Ge<sub>3</sub>P<sub>4</sub> in P-43m, at 300 K / ML-DFT-r2SCAN / median mean free path of heat carriers 109 nm
Sr-Zn-Bi compound Sr<sub>2</sub>ZnBi<sub>6</sub> in C2/m / ML-r²SCAN+rVV10 / reflectivity for light of wavelength 650 nm 66.0 %
BeSe in P42/mnm, at 300 K / ML-DFT-r2SCAN / 4ph percentage of the scattering rate of heat-carrying modes 6.2
Mo-Al-Ir compound Mo<sub>2</sub>Al<sub>3</sub>Ir<sub>3</sub> in Pm / ML-DFT-r2SCAN / unscreened free-electron (Drude) plasma energy 3.61 eV